ML estimates for materials that may not exist (not calculations):

When a neutral N-site vacancy (VN) in Ti2N (P4/nmm, No. 129) (N-rich regime) is calculated with ML-DFT-r2SCAN, the E_f is 4.1 eV.
We ran ML-DFT-r2SCAN on AlYBaO4 (P2_1/m, No. 11) and found that its electron effective mass is 0.7 mₑ.
We ran ML-r2SCAN+rVV10 with HSE06 band edges on Pmmn Ag3Sn(100) on Pbcm BaNb2O4(010) (remark: this method failed a lab check) and found that its Schottky barrier height for electrons is 1.8 eV.
When a dilute Ir solute in Ga (Fm-3m) is calculated with ML-DFT-r2SCAN, the dissolution energy from the elemental solute is -0.9 eV.
We ran an ML model of the study of adsorption in HSE06+D4 (starting from r2SCAN's structures) on a (010)-oriented Ga3InTi12 surface (Pmmm, No. 47) and found that its Cl adsorption energy (HSE06+D4) is -3.1 eV.
When a (110)-oriented MgB2C2 surface (Pnnm, No. 58) (from the bulk band edges) is calculated with ML-DFT-HSE06, the ionization potential (IP) is 3.9 eV.
We ran an ML model of a dielectric-dependent hybrid + SOC on PbZrO3/KTa0.5Nb0.5O3 on BaTiO3(001) (remark: this method failed a lab check) and found that its CBO (KTa0.5Nb0.5O3 relative to PbZrO3) is -0.8 eV.
We ran ML-r2SCAN+rVV10 on monoclinic ScTaO4(110)/cubic PbS(110), coincidence cell 3 (remark: this method failed a lab check) and found that its work of separation is 0.6 J/m².
When Co52Ni21Zr27 metallic glass is calculated with ML-DFT-r2SCAN (remark: a learned potential made the glass; the modulus is about 15% above a fully relaxed glass's), the Young's modulus (Y) is 122 GPa.
We ran ML-DFT-HSE06 on amorphous Ga7Sb9Te48Se36 (remark: a learned potential made the glass) and found that its estimated electronic gap not counting tail states is 1.3 eV.
When a (100)-oriented VBaP2O8 surface (P2_1/c, No. 14) (from the bulk band edges) is calculated with ML-DFT-HSE06, the ionization potential (IP) is 8.5 eV.
We ran ML-G0W0 with spin-orbit coupling on Be2Ge2As3N (C2, No. 5) and found that its estimated E_gap is 1.3 eV.
We ran ML-r2SCAN+rVV10 on the CdPb2O2I2 homobilayer (remark: this method failed a lab check) and found that its work of separation is 0.26 J/m².
When cubic HfC(100)/cubic Cs2TeCl6(111) is calculated with ML-r2SCAN+rVV10 (remark: this method failed a lab check), the work of separation is 0.3 J/m².
When a La0.5Y0.5LuO3/YScO3 heterostructure, pseudomorphic on Ba0.5Sr0.5Zr0.75Sn0.25O3(001) is calculated with an ML model of a dielectric-dependent hybrid + SOC (remark: this method failed a lab check), the VBO (La0.5Y0.5LuO3 relative to YScO3) is 0.2 eV.
When the Sb(0001)/1L SnS junction is calculated with ML-r2SCAN+rVV10, the unrelaxed work of separation W_sep is 0.3 J/m².